Values estimated by a neural network for real and hypothetical materials (not calculations)

- Ca21HfGa28Si14Ge2 in Pm: ML-r²SCAN estimated band gap Eg 0.0 eV
- CaPtH6 in R-3m, Ca migration by the interstitial mechanism, path: the easiest: ML-HSE06 on a learned potential's paths migration energy 1.3 eV
- tetragonal zirconia-type ZrO₂(101) covered by Fe(110): ML-r2SCAN+rVV10 with HSE06 band edges Schottky barrier to the conduction band 1.6 eV
- Ca2ZnGeF8 in P-3m1: ML-r2SCAN0 static dielectric constant κ 18
- amorphous As64Al36 oxide: ML-HSE06 (remark: a learned potential made the glass) estimated bandgap with tail states 4.7 eV
- MgTiO3 in R-3, Mg migration by the interstitial mechanism, charge: 2, path: the easiest: ML-HSE06 on a learned potential's paths migration energy 2.1 eV
- Mn₆N in C2/m: ML-r2SCAN+rVV10 shear modulus 71 GPa
- BaSrTi₂O₆(100) [I4mm] [perovskite (110)]/Ga₂AsP(100) [P4̄m2] [zincblende (110)]: ML-r2SCAN+rVV10 (remark: this method failed a lab check) work of separation (WoS) 1.3 J m⁻²
- Co(101̄0) [P6₃/mmc]/SrS(100) [Fm3̄m], coincidence cell 2: ML-r2SCAN+rVV10 (remark: this method failed a lab check) work of separation (WoS) 1.1 J m⁻²
- Li₅Mg₄Co₄Pd₅ in R3m: ML-r²SCAN estimated band gap Eg 0.0 eV
- CaSi(ScO₃)₂ in R3̄: ML-r²SCAN static dielectric constant κ 14
- Sc₇Cu₂Te₂ in Pm: ML-HSE06 estimated band gap Eg 0.0 eV
- junction between Al₀.₁₂₅Ga₀.₈₇₅As₀.₅Sb₀.₅ and ZnSe₀.₆₂₅S₀.₃₇₅ (substrate: GaAs(001)): ML-HSE06 + SOC (remark: this method failed a lab check) conduction band offset (second layer relative to the first layer) -0.1 eV
- amorphous Sn23Ag72Te5: ML-r2SCAN+rVV10 (remark: a learned potential made the glass) volumetric mass density 8.2 g cm⁻³
- F-43m InP(110) on Pnma LaScO3(100): ML-r2SCAN+rVV10 with HSE06 band edges valence band offset (film relative to the substrate) 2.5 eV
- junction between Cd₀.₄₃₇₅Zn₀.₅₆₂₅Se and AlSb₀.₄₃₇₅As₀.₅₆₂₅ (substrate: GaSb(001)): ML-HSE06 + SOC (remark: this method failed a lab check) valence band offset (first layer relative to the second layer) -0.8 eV
- BaF₂(110) [Fm3̄m] on AlGaAs₂(112) [P4̄m2] [zincblende (110)]: ML-r2SCAN+rVV10 with HSE06 band edges valence band offset (film relative to the substrate) -5.5 eV
- 1T-TaS₂–1L-MoTe₂ interface: ML-r2SCAN+rVV10 with HSE06 band edges (remark: this method failed a lab check) Schottky barrier to the conduction band 1.2 eV
- stack of two PaRuS₄ monolayers: ML-r2SCAN+rVV10 (remark: this method failed a lab check) reversible work of separation per unit interface area 0.35 J m⁻²
- La₃Ag₄Pd₄ in Cmcm: ML-r²SCAN shear modulus 23 GPa
- Sc₂TiN₂ in Immm: ML-PBEsol shear modulus 113 GPa
- BiLaS₃ in Pnma: ML-r2SCAN+rVV10 (remark: without LO-TO splitting) highest Γ-point phonon frequency 305 cm^-1
- PdTi₂O₆ in C2/c: ML-r²SCAN static dielectric constant κ 34
- YRu2Sn4 in Pnma, (100) surface: an ML model of the study of adsorption in HSE06+D4 (starting from r2SCAN's structures) E_ads(O) from HSE06+D4 -0.7 eV